Values estimated by a neural network (not first-principles results)

Calculations on PdRu/amorphous Al2O3 with ML-r²SCAN (remark: a learned potential made the glass) yield a unrelaxed work of separation of 1.1 J/m².

Calculations on crystalline Pt3MoN4/amorphous HfO2, interfacial oxygen 4.5 nm⁻² with ML-r²SCAN (remark: a learned potential made the glass) yield a unrelaxed work of separation of 3.3 J/m².

Calculations on largely disordered PbTa/amorphous HfO2, interfacial oxygen 2 nm⁻² with ML-r²SCAN (remark: a learned potential made the glass) yield a unrelaxed work of separation of 1.8 J/m².

Calculations on Mg3Cr/amorphous HfO2 with ML-r²SCAN (remark: a learned potential made the glass) yield a unrelaxed work of separation of 1.9 J/m².